- amorphous W41Zr36Zn23 oxide: ML-r2SCAN+rVV10 (remark: a learned potential made the glass) elastic modulus 69 GPa
- Co0.71Ti0.1B0.19 amorphous alloy: ML-r2SCAN (remark: a learned potential made the glass; the modulus is about 15% above a fully relaxed glass's) elastic modulus 177 GPa
- Fe0.58W0.42 amorphous alloy: ML-r2SCAN (remark: a learned potential made the glass; the modulus is about 15% above a fully relaxed glass's) elastic modulus 183 GPa
- amorphous Te39Hf23S38: ML-r2SCAN+rVV10 (remark: a learned potential made the glass) elastic modulus 31 GPa
- a-Pb0.82Nb0.18O1.27: ML-r2SCAN+rVV10 (remark: a learned potential made the glass) elastic modulus 32 GPa
- amorphous C25B31N36Si8 at 2.803 g/cm³: ML-r2SCAN+rVV10 (remark: a learned potential made the glass) elastic modulus 328 GPa
- a-Si0.73Ti0.19Sr0.08O1.92: ML-r2SCAN+rVV10 (remark: a learned potential made the glass) elastic modulus 63 GPa
- a-Te0.63Mg0.25Al0.12O1.69: ML-r2SCAN+rVV10 (remark: a learned potential made the glass) elastic modulus 56 GPa